Machine-learning estimates, not calculations

## Pna21 BeSiN2(010) on P-421m BaTe3(100)
ML-r²SCAN+rVV10 results
W_sep: 0.48 J/m²